Surrogate-model predictions

monoclinic ZrO2, Ta on Zr's site next to interstitial Mn
functional: ML-estimated HSE06
remark: shallow levels aren't counted
+3/+2 charge-state transition energy above the VBM: 2.46 eV

SiC (F-43m), Sr on the Si site paired with a Si vacancy, q = -2, 3C
functional: estimated HSE06
migration energy: 4.62 eV

tetragonal SrTiO3, Ge_Sr substitutional defect and one As atom in place of a host O atom on neighbouring sites
functional: surrogate HSE06
remark: shallow levels aren't counted
-1/-3 ionization level above the VBM: 3.39 eV

wurtzite GaN, 1NN complex of a single Sr atom replacing Ga with one Y atom in place of a host Ga atom
functional: ML-predicted HSE06
binding energy (positive if they attract) (between neutral defects): 0.01 eV

TiN (Fm-3m), P hopping via vacancies, rock-salt, on N's site, paired with a vacancy of N
functional: ML-estimated r2SCAN
migration energy: 4.25 eV

baddeleyite-type HfO2, Fe_Hf-Ni_i pair
functional: surrogate HSE06
binding energy (positive if they attract) (Fe_Hf(-2) + Ni_i(0) → Fe_Hf–Ni_i(-2)): 0.9 eV

wurtzite ZnO, S_O-F_i pair
functional: estimated HSE06
remark: shallow levels aren't counted
thermodynamic +3/+1 level above the valence band: 0.35 eV

wurtzite AlN, interstitial Fe next to interstitial N
functional: ML-estimated HSE06
fixed-charge binding energy for Fe_i(0) + N_i(-3) → Fe_i–N_i(-3): 1.02 eV

α-Al2O3, first-neighbour pair formed by the Fe_Al substitutional defect and Mg at a site normally held by Al
functional: surrogate HSE06
energy released by the reaction Fe_Al(-1) + Mg_Al(-1) → Fe_Al–Mg_Al(-2): -0.41 eV

bixbyite In2O3 (Ia-3), tin atom occupying an indium site paired with a Mn_i interstitial
functional: ML-predicted HSE06
remark: shallow levels aren't counted
CBM-referenced depth of ε(+4/+3): 1.68 eV

bulk hexagonal BN, complex of an Al_B substitution and F at a N site
functional: ML-estimated HSE06
remark: shallow levels aren't counted
-1/-2 ionization level above the VBM: 5.38 eV

C (Fd-3m), nearest-neighbour pair of one Cu atom in an interstitial position and Si at a site normally held by C
functional: surrogate HSE06
remark: shallow levels aren't counted
thermodynamic +1/0 level above the valence band: 3.35 eV

SnO2, 0 state of S_O bound to a nearest-neighbour O vacancy, rutile
functional: ML-estimated r2SCAN
activation energy for migration: 2.94 eV

GaAs, O interstitial, q = -2, zinc-blende
functional: ML-predicted r2SCAN
diffusion barrier: 1.83 eV

alpha-quartz SiO2 (P3221), V_Si-F_i complex
functional: ML-HSE06
remark: shallow levels aren't counted
E(0/-1) − E_VBM: 2.59 eV

BAs, vacancy-assisted Ca on B sites (with V_B) with charge -2, zinc-blende
functional: surrogate r2SCAN
migration barrier: 3.63 eV

TiO2 (I41/amd), Cu migration by the interstitial mechanism, anatase, charge +3
functional: estimated r2SCAN
activation energy for migration: 1.07 eV

fluorite CaF2, mobile interstitial Cr [+2]
functional: surrogate HSE06
rate-limiting migration barrier: 1.54 eV

rutile GeO2 (P42/mnm), Ga on Ge's site next to interstitial K
functional: ML-estimated HSE06
energy gain upon Ga_Ge(-1) + K_i(+1) → Ga_Ge–K_i(0): 0.54 eV

beta-Si3N4, O on the N site beside Lu substituting for Si
functional: estimated HSE06
binding energy (positive if they attract) (Fermi level at mid-gap): 1.82 eV

Cu2O, +1 state of As interstitial, cuprite
functional: ML-predicted r2SCAN
kinetic barrier to long-range diffusion: 0.72 eV

Pt (Fm-3m), vacancy-mediated bismuth diffusion, fcc, on Pt's site, paired with a vacancy of Pt
functional: ML-predicted r2SCAN
migration barrier: 1.71 eV

2H-MoS2 (P63/mmc), P on the S sublattice next to one B atom in place of a host Mo atom
functional: surrogate HSE06
pair binding energy for a Fermi level at mid-gap: 0.3 eV

Si2N2O (Cmc21), Mn(i) in the 0 charge state, orthorhombic
functional: ML-predicted r2SCAN
rate-limiting migration barrier: 0.41 eV

wurtzite BeO, Ta on the Be sublattice with a single Cl atom replacing O as its nearest neighbour
functional: ML-estimated HSE06
neutral-state association energy: 3.28 eV

HfSiO4 (I41/amd), Nb_int(+4), zircon-type
functional: surrogate r2SCAN
kinetic barrier to long-range diffusion: 1.05 eV

sphalerite ZnSe, Li atom occupying a Zn site next to Sr in place of one Zn atom
functional: surrogate HSE06
remark: shallow levels aren't counted
0/-1 thermodynamic level (from VBM): 0.11 eV

zinc-blende CdTe, O interstitial and Br on the Te sublattice side by side
functional: estimated HSE06
binding energy (positive if they attract) (between neutral defects): 0.3 eV

InGaZnO4 (P2/m), Be_In-V_Zn pair, an ordered alloy
functional: estimated HSE06
remark: shallow levels aren't counted
ε(0/-2) measured down from the conduction band edge: 1.45 eV

beta-Ga2O3 (C2/m), F on O's site next to interstitial Co
functional: surrogate HSE06
association energy for F_O(+1) + Co_i(+1) + 2 e⁻ → F_O–Co_i(0): -0.27 eV

hexagonal La2O3, Y occupying one La site adjacent to the S_O substitutional defect
functional: estimated HSE06
pair binding energy (S_O(0) + Y_La(0) → S_O–Y_La(0)): 0.33 eV

rock-salt MgO, first-neighbour pair formed by substitutional Se on the O site and Hf substituting for Mg
functional: ML-estimated HSE06
remark: shallow levels aren't counted
ε(+2/+1) above the valence band maximum: 5.12 eV